# ML estimates for real and hypothetical materials

Calculations on the AlN(000-1)/MoNi<sub>4</sub> interface with ML-DFT (r2SCAN) yield an interface energy of 2.6 J/m².
Calculations on the c-BN(001)/Mo interface with ML-DFT (r2SCAN) yield an interface energy of 4.1 J/m².
Calculations on RhO2 on InAlAs2(001) with ML-DFT (r2SCAN) yield an interface energy of -4.6 J/m².
Calculations on the AlP(001)/ScCu interface with ML-DFT (r2SCAN) yield an interface energy of -0.5 J/m².